Surrogate-model predictions

Crystal & Case & Method & Remark & -1/-2 thermodynamic level (from VBM) [eV] \\
\hline
low quartz (SiO2) & substitutional Ag on the Si sublattice next to a Se_O substitution & estimated HSE06 & shallow levels aren't counted & 5.08 \\